# A fitted model's guesses for real and hypothetical materials

Task: estimate the ML-r²SCAN with HSE06 band edges result for a S atom occupying a P lattice site ($\mathrm{S_{P}}$) in monoclinic LaP$_5$ (P2$_1$/m) (remark: further charges may be stable).
Answer: transition level above valence band (+1/0) 0.52 eV

Task: estimate the ML-r²SCAN+rVV10 result for triclinic C$_{11}$H$_{11}$NO$_6$ (P-1).
Answer: mean electron effective mass 7.2 m_e

Q: What does ML-r2SCAN give for orthorhombic La$_3$Lu$_3$Si$_{10}$Ru$_6$ (Pmm2)?
A: The plasma frequency is 2.75 eV.

Q: What does ML-r2SCAN give for trigonal Ni$_{12}$Rh$_{11}$Si (P3)?
A: The shear modulus is 97 GPa.

Task: estimate the ML-r²SCAN+rVV10 with HSE06 band edges result for TiAl(101) on corundum-type In$_2$O$_3$(11−20).
Answer: electron barrier -0.74 eV

Task: estimate the ML-r²SCAN with HSE06 band edges result for a F atom occupying a S lattice site ($\mathrm{F_{S}}$) in orthorhombic Fe$_3$Se$_2$S$_4$ (Pnnm) (in the growth that favours it most) (remark: further charges may be stable).
Answer: formation energy with Fermi level in mid gap 2.17 eV

Task: estimate the ML-r²SCAN+D3 result for amorphous Ge$_6$Sb$_{20}$Se$_{74}$ (remark: a learned potential made the glass).
Answer: formation energy -0.08 eV/atom

Task: estimate the ML-HSE06 result for the (11-20) surface of CsNO3 (R3m) (from the bulk band edges).
Answer: ionization energy 7.26 eV

Q: What does ML-r²SCAN with hybrid band edges give for amorphous Lu$_{0.5}$Zn$_{0.5}$O$_{0.91}$N$_{0.23}$/4H-SiC (remark: a learned potential made the glass; this method failed a lab check)?
A: The electron barrier is -0.97 eV.

Q: What does ML-r2SCAN give for an Al$_3$Lu electrode on amorphous HfO$_2$ (remark: a learned potential made the glass; this method failed a lab check)?
A: The effective work function is 3.45 eV.

Task: estimate the ML-r2SCAN result for Ba5Ca3AlIn4Ga5 (P-6m2).
Answer: plasma frequency 2.04 eV

Q: What does ML-HSE06 give for a (10-1)-oriented surface of monoclinic SiTeS$_4$ (C2/m) (from the bulk band edges)?
A: The ionization energy is 5.93 eV.